Within ML-r²SCAN+rVV10 and r²SCAN, In$_{2}$SiTe (I-42d) is found to have a maximum thickness-shear electromechanical coupling coefficient k² of 0.8 %. Within ML-r²SCAN+rVV10, CaTcI$_{6}$ (P-31m) is found to have a conduction-band density-of-states effective mass of 5.6 m₀. Within ML-r2SCAN, Fe$_{2}$SiGe$_{2}$PtAu$_{3}$ (P2$_{1}$/m) is found to have a real part of the dielectric function at 633 nm of -2.1. Co$_{4}$Ga$_{6}$O$_{13}$ (I-43m) was studied in ML-r²SCAN+U and HSE06, where its abs(d$_{h}$) equals 0.01 pC/N. Within ML-r²SCAN shifted to the HSE06 gap, LiCuGaF$_{6}$ (P4$_{2}$nm) is found to have a V$_{d}$ of 78. Within ML-r²SCAN0, of the electrons alone, at long wavelengths, CsBiP$_{4}$O$_{12}$ (P2$_{1}$/c) is found to have a birefringence δ of 0.025. Cs (110) (Im-3m)/ZnSe (100) (F-43m), fit 2 was studied in ML-r²SCAN+rVV10, where its minimum atom–atom distance between film and substrate equals 3.31 angstrom. Within ML-r²SCAN shifted to the HSE06 gap, CsAgMoSe$_{2}$F$_{4}$ (P4/nmm) is found to have an index of refraction at 589 nm of 2.55.